Machine-learning estimates, not calculations

NiSi2, vacancy-mediated S_Ni (V_Ni partner), fluorite-type; ML-r2SCAN; migration energy: 2.78 eV
bcc Nb, vacancy-mediated Al_Nb (V_Nb partner); estimated r2SCAN; diffusion barrier: 0.98 eV
CdTe (space group F-43m), Ta_int(+5), zinc-blende; surrogate r2SCAN; migration enthalpy: 1.6 eV
SiO2 (space group P3221), I interstitial [+3], α-quartz; estimated r2SCAN; long-range migration barrier: 0.88 eV
rutile GeO2, interstitially diffusing Bi [+2]; ML-estimated r2SCAN; rate-limiting migration barrier: 1.24 eV
ZnO (space group P63mc), interstitial B diffusion, wurtzite, charge -1; estimated r2SCAN; migration barrier: 1.29 eV
wurtzite BeO, +1 state of interstitially diffusing Pd; ML-estimated r2SCAN; diffusion barrier: 0.98 eV
anatase TiO2, vacancy-mediated Ag_Ti (V_Ti partner) in charge state -6; ML-estimated HSE06; diffusion barrier: 2.12 eV
C (space group Fd-3m), silicon migration by the vacancy mechanism, diamond-cubic, on C's site, paired with a vacancy of C, charge 0; surrogate r2SCAN; migration barrier: 8.11 eV
HfSiO4 (space group I41/amd), mobile interstitial N with charge -1, zircon-type; estimated r2SCAN; long-range migration barrier: 1.27 eV
SiC, vacancy-mediated Zr_C (V_C partner) with charge +1, 4H; ML-r2SCAN; migration barrier: 5.62 eV
Al2O3 (space group R-3c), migration of interstitial Fe, corundum, charge 0; ML-predicted r2SCAN; diffusion barrier: 1.97 eV
bixbyite Sc2O3, I on the O site paired with a O vacancy with charge +1; ML-estimated r2SCAN; long-range migration barrier: 3.09 eV
MoS2, P in interstitial configuration in the +1 charge state, bulk 2H; estimated r2SCAN; migration barrier: 0.86 eV
bixbyite Y2O3, Se_O + V_O complex [0]; ML-predicted r2SCAN; rate-limiting migration barrier: 2.9 eV
Cu2O (space group Pn-3m), Mo interstitial with charge +2, cuprite; surrogate HSE06; energy barrier for diffusion (excluding formation): 0.88 eV
SnO2 (space group P42/mnm), W on Sn moving with a neighbouring V_Sn, q = -3, rutile; ML-predicted HSE06; migration barrier: 3.82 eV
ZnTe (space group F-43m), interstitial Mg diffusion, zinc-blende, charge +2; ML-estimated r2SCAN; migration energy: 0.72 eV
AlAs, -2 state of the Si_As-V_As pair, zinc-blende; ML-estimated r2SCAN; hopping barrier for long-range diffusion: 2.7 eV
HfZrO4 (space group Pc), interstitial copper diffusion, ordered ferroelectric, charge +1; ML-predicted r2SCAN; migration barrier: 1.19 eV
SrTiO3 (space group I4/mcm), interstitial F diffusion, tetragonal, charge -1; ML-estimated HSE06; activation energy for migration: 0.9 eV
MgO (space group Fm-3m), Co migration by the interstitial mechanism, rock-salt, charge +2; ML-predicted HSE06; activation energy for migration: 0.53 eV
ZnSe (space group F-43m), Y interstitial in the +1 charge state, zinc-blende; estimated r2SCAN; energy barrier for diffusion (excluding formation): 1.21 eV
YF3, Zr(i)^+4, orthorhombic; ML-predicted HSE06; rate-limiting migration barrier: 2.32 eV